Predictions of a model fitted to DFT for materials that may not exist (not simulated directly):

Within ML-r²SCAN+rVV10 with HSE06 band edges, the interface between rhodium (001) and Zr-terminated orthorhombic perovskite-type calcium zirconate (010) is found to have an electron barrier of 2.73 eV. Within ML-r²SCAN+rVV10, a-Mg₀.₆₈B₀.₂₁Pb₀.₁₁Ox (remark: a learned potential made the glass) is found to have a density of 3.93 g/cm³. Th₃Zr₅O₁₆ in C222, orthorhombic was studied in ML-DFT-r2SCAN, where its bulk modulus equals 183 GPa. Within ML-HSE06 on a learned potential's paths, chlorine hopping between interstitial positions in Tl₂PtCl₄ in P4/mmm, tetragonal (ion charge: -1, path: the easiest) is found to have a migration barrier of 0.70 eV.